formula; space group; theory; remark; result
interface between LaPt5 and GaN(000-1); -; ML-r2SCAN with HSE06 band edges; this method failed a lab check; hole barrier 1.3 eV
potassium cadmium oxide K2CdO2; Ibam; ML-DFT (r2SCAN); -; volume 19 Å³ per atom
Pt-Fe-Au compound Pt2Fe5Au; I4/mmm; ML-DFT (r2SCAN); -; Young's modulus 152 GPa
Sr-Ca-Pd-Pt compound Sr4Ca24PdPt4; I4_1/a; ML-DFT (r2SCAN); -; interband ε2 (3 eV) 2.5
K2FeCoS4; Fddd; ML-r2SCAN+rVV10 shifted to the HSE06 gap; -; predicted onset above band gap 0.17 eV
lithium calcium iridium fluoride LiCa7Ir8F48; P1; ML-DFT (r2SCAN); -; largest atomic moment 0.5 μB
hafnium tantalum silicide Hf4Ta7Si6; Im-3m; ML-DFT (r2SCAN); -; interband ε2 (1.5 eV) 26
Fe-Ni-Ir-Au compound Fe6Ni2Ir3Au4; P4/nmm; ML-DFT (r2SCAN); -; resistivity times mean free path along best axis 10 ×10⁻¹⁶ Ω m²